Machine-learning estimates for possibly hypothetical materials (not simulated directly):

the SiGe (56.25% Ge)/SiGe (50% Ge) heterojunction, coherently strained to (001)-oriented Ge was studied in ML-HSE06+SOC (remark: this method failed a lab check), where its valence band offset (Si0.4375Ge0.5625 relative to Si0.5Ge0.5) equals 0.04 eV. the AlGaSb (87.5% Al)/AlAsSb (50% Sb) heterojunction, coherently strained to (001)-oriented InAs was studied in ML-HSE06+SOC (remark: this method failed a lab check), where its valence band offset (Al0.875Ga0.125Sb relative to AlAs0.5Sb0.5) equals 0.29 eV. the InGaP (25% In)/InGaAs (12.5% In) heterojunction, coherently strained to (001)-oriented In0.125Al0.875As was studied in ML-HSE06+SOC (remark: this method failed a lab check), where its valence band offset (In0.25Ga0.75P relative to In0.125Ga0.875As) equals -0.33 eV. Within ML-HSE06+SOC, AlP0.8125Sb0.1875/Al0.125Ga0.875As0.375Sb0.625 on InP(001) (remark: this method failed a lab check) is found to have a valence band offset (AlP0.8125Sb0.1875 relative to Al0.125Ga0.875As0.375Sb0.625) of -0.75 eV. Within ML-HSE06+SOC, the Ge/Zn0.9375Cd0.0625S0.75Se0.25 heterojunction, coherently strained to (001)-oriented Sn (remark: this method failed a lab check) is found to have a valence band offset (Ge relative to Zn0.9375Cd0.0625S0.75Se0.25) of 1.56 eV. Within ML-HSE06+SOC, the InAs/Cd0.875Mg0.125S0.8125Se0.1875 heterojunction, coherently strained to (110)-oriented InP (remark: this method failed a lab check) is found to have a valence band offset (InAs relative to Cd0.875Mg0.125S0.8125Se0.1875) of 1.53 eV. Hg0.375Zn0.5Cd0.125Te/Hg0.375Cd0.625S0.25Te0.75 on CdTe(110) was studied in ML-HSE06+SOC (remark: this method failed a lab check), where its valence band offset (Hg0.375Zn0.5Cd0.125Te relative to Hg0.375Cd0.625S0.25Te0.75) equals 0.15 eV. the GaAsP (6.25% P)/In0.5Al0.3125Ga0.1875P heterojunction, coherently strained to (001)-oriented GaAs was studied in ML-HSE06+SOC (remark: this method failed a lab check), where its valence band offset (GaAs0.9375P0.0625 relative to In0.5Al0.3125Ga0.1875P) equals 0.63 eV. the InAsSb (12.5% Sb)/In0.625Al0.375As0.75Sb0.25 heterojunction, coherently strained to (001)-oriented InP was studied in ML-HSE06+SOC (remark: this method failed a lab check), where its valence band offset (InAs0.875Sb0.125 relative to In0.625Al0.375As0.75Sb0.25) equals 0.12 eV. Within ML-HSE06+SOC, In0.125Ga0.875As/MgS0.875Se0.125 on GaAs(110) (remark: this method failed a lab check) is found to have a valence band offset (In0.125Ga0.875As relative to MgS0.875Se0.125) of 2.44 eV. Within ML-HSE06+SOC, the Zn0.5625Cd0.4375S0.6875Se0.3125/AlAs heterojunction, coherently strained to (110)-oriented GaAs (remark: this method failed a lab check) is found to have a valence band offset (Zn0.5625Cd0.4375S0.6875Se0.3125 relative to AlAs) of -0.87 eV. the InAlAs (6.25% In)/SiGe (50% Ge) heterojunction, coherently strained to (001)-oriented Si0.5Ge0.5 was studied in ML-HSE06+SOC (remark: this method failed a lab check), where its valence band offset (In0.0625Al0.9375As relative to Si0.5Ge0.5) equals -0.57 eV. Within ML-HSE06+SOC, the InAlP (68.75% In)/Hg0.375Mg0.625S0.4375Se0.5625 heterojunction, coherently strained to (001)-oriented InP (remark: this method failed a lab check) is found to have a valence band offset (In0.6875Al0.3125P relative to Hg0.375Mg0.625S0.4375Se0.5625) of 0.64 eV. Within ML-HSE06+SOC, the InAlAs (81.25% In)/In0.1875Al0.8125As0.4375P0.5625 heterojunction, coherently strained to (001)-oriented InP (remark: this method failed a lab check) is found to have a valence band offset (In0.8125Al0.1875As relative to In0.1875Al0.8125As0.4375P0.5625) of 0.43 eV. Within ML-HSE06+SOC, the InSb/InAlAs (81.25% In) heterojunction, coherently strained to (110)-oriented GaSb (remark: this method failed a lab check) is found to have a valence band offset (InSb relative to In0.8125Al0.1875As) of 1.02 eV. Within ML-HSE06+SOC, the In0.125Ga0.875As0.1875Sb0.8125/In0.125Al0.0625Ga0.8125As0.75P0.25 heterojunction, coherently strained to (001)-oriented In0.05Ga0.95As (remark: this method failed a lab check) is found to have a valence band offset (In0.125Ga0.875As0.1875Sb0.8125 relative to In0.125Al0.0625Ga0.8125As0.75P0.25) of 1.13 eV. the InAlAs (81.25% In)/In0.875Ga0.125As0.5625P0.4375 heterojunction, coherently strained to (001)-oriented InP was studied in ML-HSE06+SOC (remark: this method failed a lab check), where its valence band offset (In0.8125Al0.1875As relative to In0.875Ga0.125As0.5625P0.4375) equals 0.12 eV. In0.1875Ga0.8125As0.6875Sb0.3125/Al0.625Ga0.375As0.6875Sb0.3125 on InP(001) was studied in ML-HSE06+SOC (remark: this method failed a lab check), where its valence band offset (In0.1875Ga0.8125As0.6875Sb0.3125 relative to Al0.625Ga0.375As0.6875Sb0.3125) equals 0.28 eV. GaAs0.25P0.75/In0.4375Al0.5625As0.1875P0.8125 on Ge(110) was studied in ML-HSE06+SOC (remark: this method failed a lab check), where its valence band offset (GaAs0.25P0.75 relative to In0.4375Al0.5625As0.1875P0.8125) equals 0.39 eV. Within ML-HSE06+SOC, the Si0.125Ge0.8125Sn0.0625/AlAsSb (56.25% Sb) heterojunction, coherently strained to (110)-oriented InP (remark: this method failed a lab check) is found to have a valence band offset (Si0.125Ge0.8125Sn0.0625 relative to AlAs0.4375Sb0.5625) of 0.63 eV. the Al0.875Ga0.125As0.625P0.375/MgSe heterojunction, coherently strained to (110)-oriented In0.0125Al0.9875As was studied in ML-HSE06+SOC (remark: this method failed a lab check), where its valence band offset (Al0.875Ga0.125As0.625P0.375 relative to MgSe) equals 1.40 eV. Within ML-HSE06+SOC, the CdMgSe (75% Cd)/InAlSb (12.5% In) heterojunction, coherently strained to (001)-oriented GaSb (remark: this method failed a lab check) is found to have a valence band offset (Cd0.75Mg0.25Se relative to In0.125Al0.875Sb) of -1.46 eV. ZnTe/Cd0.75Mg0.25Te on MgSe0.1875Te0.8125(110) was studied in ML-HSE06+SOC (remark: this method failed a lab check), where its valence band offset (ZnTe relative to Cd0.75Mg0.25Te) equals 0.18 eV. the AlGaSb (87.5% Al)/InAlAs (25% In) heterojunction, coherently strained to (001)-oriented InP was studied in ML-HSE06+SOC (remark: this method failed a lab check), where its valence band offset (Al0.875Ga0.125Sb relative to In0.25Al0.75As) equals 0.85 eV.